Rough figures, taken from calculations and perturbed at random.

The approximate r²SCAN functional places the upper limit on E_mig for 3D diffusion for diffusion of the O(N)-V(N) complex in TaN (P6̄m2, WC-type) at about 6.0 eV.
For the ΔE_v (β-Al₀.₅Ga₁.₅O₃ relative to β-AlIn₀.₅Ga₀.₅O₃) of the junction between β-(Al₀.₂₅Ga₀.₇₅)₂O₃ and β-AlIn₀.₅Ga₀.₅O₃, coherently strained to (010)-oriented β-Al₀.₅Ga₁.₅O₃ (remark: this method failed a lab check: barrier for holes), approximate dielectric-dependent hybrid+SOC yields 0.06 eV.
For C(N)–Be(Al) in AlN (remark: Be_Al–C_N(+6) can rearrange into a lower defect; Be_Al–C_N(+6) may not be converged; C_N(+5) may not be converged), the binding energy E_b for p-type limit, E_F = E_v (energy cost of separating the pair) at the approximate HSE level of theory is about 3.76 eV.
This section concerns tetragonal AlInP₂(100) [zincblende (110)] with a cubic MgO(100) overlayer, whose ΔE_c (MgO relative to AlInP₂) in approximate r2SCAN+rVV10 with HSE06 band edges is about 1.84 eV.
Note on diffusion of the Ga(Cu)-V(Cu) complex in Cu: vacancy formation energy (E_vf) with approximate r²SCAN is about 1.0 eV.
The most negative segregation energy that approximate r²SCAN assigns to Tl solute in W at 900 K is about -2.4 eV.
The predicted upper limit on E_mig for 3D diffusion for interstitial O diffusion in Si₃N₄ (P6₃/m, β-phase, q=0), using approximate r²SCAN, is 1.42 eV.
